Estimates, from a fitted model

Columns: ML-estimated formation enthalpy [eV atom⁻¹]; ML-estimated bulk modulus K [GPa]; ML-estimated volume per atom [Å³]; ML-estimated Young's modulus E [GPa]; ML-estimated melting temperature [kelvins]
Cs2Li5PdSe2Cl5: -1.71 21.3 24.0 30.6 830
intermetallic CaPd8: -0.25 157 15.66 133 1700
ClO4Y3: -3.76 105 16.32 125 2400
KCo3Mn (Pnma): 0.08 61 16.70 74 1100
GaIn2NaO20P6: -2.41 64 12.71 96 1400
Ag3Se4: -0.06 37.2 23.1 31.9 700
H2K4Te: -0.69 14.8 29.5 23.9 840
Sb2.87As1.13: -0.03 42.1 27.6 64 830